Neural-network predictions for known or invented materials (not calculations):

Crystal & Method & Remark & Material density [g/cm3] \\
\hline
amorphous Zn69W22Ge9 oxide & ML-r2SCAN+rVV10 & a learned potential made the glass & 5.88 \\
amorphous Al85Mo15 oxide & ML-r2SCAN+rVV10 & a learned potential made the glass & 3.77 \\
glassy (SiO$_2$)$_{0.693}$(K$_2$O)$_{0.229}$(B$_2$O$_3$)$_{0.078}$ & ML-r2SCAN+rVV10 & a learned potential made the glass & 2.22 \\
glassy (In$_2$O$_3$)$_{0.361}$(HfO$_2$)$_{0.639}$ & ML-r2SCAN+rVV10 & a learned potential made the glass & 8.13 \\
glassy La$_{55}$In$_{19}$Sb$_{18}$Se$_8$ & ML-r2SCAN+rVV10 & a learned potential made the glass & 6.30 \\
glassy (Al$_2$O$_3$)$_{0.63}$(P$_2$O$_5$)$_{0.37}$ & ML-r2SCAN+rVV10 & a learned potential made the glass & 2.73 \\
glassy (ZnO)$_{0.458}$(SnO$_2$)$_{0.337}$(Ga$_2$O$_3$)$_{0.12}$(Al$_2$O$_3$)$_{0.084}$ & ML-r2SCAN+rVV10 & a learned potential made the glass & 5.58 \\
melt-quenched amorphous Co$_{63}$Ta$_{32}$Ni$_5$ & ML-r2SCAN meta-GGA & a learned potential made the glass & 12.59 \\
glassy As$_{39}$Te$_8$Se$_{53}$ & ML-r2SCAN+rVV10 & a learned potential made the glass & 4.56 \\
amorphous B62Mg28Mo10 oxide & ML-r2SCAN+rVV10 & a learned potential made the glass & 2.82 \\
amorphous Ta84Zr16 oxide & ML-r2SCAN+rVV10 & a learned potential made the glass & 7.29 \\
glassy Si$_{0.75}$Ca$_{0.25}$O$_{0.57}$N$_{0.787}$ & ML-r2SCAN+rVV10 & a learned potential made the glass & 2.87 \\